This document contains no calculations or measurements, only machine-learned estimates of what each named method would give. Some random noise has been added.

The entry for a single sulfur interstitial at the plane of contact between HfGe2 and Si(110) (remark: an idealized interface) records the ML-estimated r2SCAN segregation energy (energy change on moving the dopant from inside the semiconductor to its most stable interface site) as -3.9 eV.
We report the ML-estimated r2SCAN dopant segregation energy (best interface site relative to the semiconductor interior, negative if the interface is preferred) for beryllium substituting for Ge at the interface of TiSi on Ge(110) (remark: an idealized interface) as -0.6 eV.
ML-estimated r2SCAN best-site segregation energy for the Sb (arsenic type)/Si(110) interface with the niobium interstitial (remark: an idealized interface): about -0.5 eV.
Here the interface segregation energy (referenced to the dopant inside the semiconductor, negative if the best interface site attracts it) for substitutional gallium at the interface of La2Ni3 on Si(110) (remark: an idealized interface) is given by ML-estimated r2SCAN as -0.9 eV.
We consider PdCu3 on Si(111) with tin at a site normally held by Si at the interface (remark: an idealized interface), for which the ML-estimated r2SCAN best-site segregation energy (interface minus semiconductor interior) is about -0.6 eV.
For one chlorine atom in an interstitial position at an interface site in the Sb/Ge(110) stack (remark: an idealized interface), ML-estimated r2SCAN gives the dopant segregation energy (best interface site relative to the semiconductor interior, negative if the interface is preferred) as -3.56 eV.
In the ML-estimated r2SCAN description of hafnium at an interstitial site located at the SiGe(110)/TaB boundary (remark: an idealized interface), the segregation energy is about -2.60 eV.
Modelling a single tin atom replacing Ge at the TiSi2/Ge(001) interface (remark: an idealized interface) with ML-estimated r2SCAN, one finds that the segregation energy (final minus initial energy as the dopant leaves the semiconductor interior for the best interface site) is -0.5 eV.
With the ML-estimated r2SCAN functional, the minimum segregation energy (interface minus semiconductor interior, at the most favourable site) for an extra boron atom between lattice sites at the SiGe(110) face beneath a layer of PtSi (MnP type) (remark: an idealized interface) works out to -3.33 eV.
